Machine-learning estimates for materials that may not exist

With ML-PBEsol, we obtain for Mo2GaB (P6_3/mmc, No. 194) a bulk modulus of 212 GPa. With ML-r2SCAN, we obtain for a (013) slab of Hf6TeI2 (Pnnm, No. 58) a work function of 3.58 eV. With ML-r2SCAN, we obtain for a (211) slab of SbO(PO4) (Pnma, No. 62) an ionization potential of 7.89 eV. Calculations on Li replacing Ca (Li_Ca) in Ca3HfZr2N6 (C2/m, No. 12) with ML-DD-RSH-CAM (remark: further charges may be stable) yield a transition level above valence band (0/-1) of 0.00 eV.